{"compound": "SnGe", "space_group": "Pnma", "system": "(100) surface", "method": "an ML model of the study of adsorption in HSE06+D4 (starting from r2SCAN+rVV10's structures)", "H adsorption energy (HSE06+D4) [eV]": 0.00}
{"compound": "orthorhombic Sn₃TiO₈", "space_group": "Immm, #71", "system": "neutral Ti vacancy defect (VTi), Ti-rich", "method": "ML-r2SCAN", "energy of formation [eV]": 16.32}
{"compound": "cubic Ge(111) with a tetragonal FePt(101) overlayer", "method": "ML-r2SCAN+rVV10", "remark": "this method failed a lab check", "ideal work of separation [J/m²]": 2.67}
{"compound": "trigonal Sc₁₉Te₃₆", "space_group": "P-3m1, #164", "method": "ML-r2SCAN", "G [GPa]": 13.3}
{"compound": "tetragonal Hf₃SiO₈", "space_group": "I-42m, #121", "system": "Hf self-interstitial (Hfᵢ), in the growth that favours it most", "method": "ML-r2SCAN with HSE06 band edges", "remark": "further charges may be stable", "formation energy with the Fermi level at midgap [eV]": 2.24}
{"compound": "hexagonal InScO₃", "space_group": "P6₃cm, #185", "method": "ML-r2SCAN", "static dielectric constant": 18.6}
{"compound": "Al(001) on AlPO4(10−12) (berlinite structure)", "method": "ML-r2SCAN+rVV10 with HSE06 band edges", "electron injection barrier [eV]": 2.32}
{"compound": "P21/c MoO2(010) on P6/mmm LaZn5(11-21)", "method": "ML-r2SCAN+rVV10", "remark": "this method failed a lab check", "ideal work of separation [J/m²]": 1.92}
{"compound": "monoclinic TiSiSe₄", "space_group": "P2/m, #10", "method": "ML-r2SCAN+D4", "compression modulus [GPa]": 31.7}
{"compound": "amorphous Al71Si29 oxynitride with 20% N", "method": "ML-r2SCAN", "remark": "a learned potential made the glass", "zero-frequency dielectric constant": 8.0}
{"compound": "orthorhombic IrSbS", "space_group": "Pbca, #61", "system": "S-site Se (SeS), in the growth that favours it most", "method": "ML-r2SCAN with HSE06 band edges", "remark": "further charges may be stable", "formation energy with the Fermi level at midgap [eV]": 0.08}
{"compound": "amorphous SiO2/HfO2 with an oxide layer of 75% Ti and 25% Te", "method": "ML-r2SCAN", "remark": "a learned potential made the glass; this method failed a lab check; the HfO2 is largely crystalline", "ΔV_th [V]": -0.370}